Output of a DFT surrogate for materials that may not exist.

1. SrBe2N2 in I4/mcm, No. 140, lithium-for-strontium substitution: ML-HSE06 (remark: further charges may be stable) ε(0/−1) − E_v 0.35 eV
2. Mg3V2O8 (magnesium orthovanadate) in R-3m, No. 166, lithium-for-magnesium substitution: ML-HSE06 (remark: further charges may be stable) ε(0/−1) − E_v 0.70 eV
3. ordered Ge0.3125Si0.6875 in Cm, No. 8, missing silicon atom: ML-r2SCAN with HSE06 band edges (remark: further charges may be stable) ε(0/−1) − E_v 0.54 eV
4. Ca2NF (calcium nitride fluoride) in Fd-3m, No. 227, zinc-for-calcium substitution: ML-HSE06 (remark: further charges may be stable) ε(0/−1) − E_v 2.16 eV
5. WO3 (tungstia) in P2_1/m, No. 11, niobium-for-tungsten substitution: ML-r2SCAN+rVV10 with HSE06 band edges (remark: further charges may be stable) ε(0/−1) − E_v 1.11 eV
6. BaAg2SnSeS3 in P1, No. 1, aluminum-for-tin substitution: ML-r2SCAN+rVV10 with HSE06 band edges (remark: further charges may be stable) ε(0/−1) − E_v 0.03 eV
7. Ag2AlBS4 in I-4, No. 82, magnesium-for-aluminum substitution: ML-r2SCAN with HSE06 band edges (remark: further charges may be stable) ε(0/−1) − E_v 0.26 eV
8. Zn4BeO5 in Cc, No. 9, aluminum-for-beryllium substitution: ML-r2SCAN with HSE06 band edges (remark: further charges may be stable) ε(0/−1) − E_v 3.56 eV
9. NaDyY7Sc7Se23 in P-43m, No. 215, scandium-on-selenium antisite: ML-HSE06 (remark: further charges may be stable; 4f levels left out) ε(0/−1) − E_v 2.28 eV
10. CaRhF5 in C222_1, No. 20, missing fluorine atom: ML-DD-RSH-CAM (remark: further charges may be stable) ε(0/−1) − E_v 6.20 eV
11. MgTiIrAl in F-43m, C on Al's site: ML-r2SCAN with HSE06 band edges (remark: further charges may be stable) ε(0/−1) − E_v 0.24 eV
12. AgInP4S6 in P3, No. 143, iron-for-indium substitution: ML-r2SCAN+rVV10 with HSE06 band edges (remark: further charges may be stable) ε(0/−1) − E_v 1.38 eV
13. Na2PtF6 in P321, Rh on Pt's site: ML-r2SCAN with HSE06 band edges (remark: further charges may be stable) ε(0/−1) − E_v 3.27 eV
14. La2MgZnTe5 in Cmc2_1, No. 36, nickel-for-zinc substitution: ML-HSE06 (remark: further charges may be stable) ε(0/−1) − E_v 0.85 eV
15. Ca2ZrTiSi2O10 in P-1, Ni on Ca's site: ML-HSE06 (remark: further charges may be stable) ε(0/−1) − E_v 4.05 eV
16. Na3AgO2 in Ibam, No. 72, hydrogen interstitial: ML-DD-RSH-CAM (remark: further charges may be stable) ε(0/−1) − E_v 3.07 eV